Approximate values from a learned model for real and hypothetical materials (not calculations)

When monoclinic PtAu2MoO6 (P2_1/m, No. 11) is calculated with ML-G0W0 with spin-orbit coupling, the predicted band gap is 1.26 eV.
When K2BaNb2O7 (I4/mmm) is calculated with ML-r2SCAN+rVV10, the predicted band gap is 1.99 eV.
We ran ML-r2SCAN+U and HSE06 on orthorhombic NiZr2O5 (Cmcm, No. 63) and found that its static ε_r is 14.2.
When a monoclinic W4PdClN2(001) slab (P2/m, No. 10) is calculated with ML-RPBE, the CO adsorption energy (RPBE) is -0.30 eV.
We ran ML-r2SCAN on a V_Cd^0 center in monoclinic Cd3SeTe2 (Cc, No. 9) (Cd-rich growth conditions) and found that its ΔE_f is 2.95 eV.
When orthorhombic Mn5Rh (Cmmm, No. 65) is calculated with ML-r2SCAN, the formation energy per atom is -0.20 eV atom⁻¹.
When amorphous Al54Mo29Si11Ga6 oxynitride with 31% N is calculated with ML-r2SCAN with HSE06's shift (remark: a learned potential made the glass; this method failed a lab check), the predicted Tauc optical gap is 3.52 eV.
We ran ML-r2SCAN+rVV10 on Gd2O3(110) (Ia-3) covered by SrCaGe(100) (Pnma) (remark: this method failed a lab check) and found that its work of separation per unit area is 1.36 J/m^2.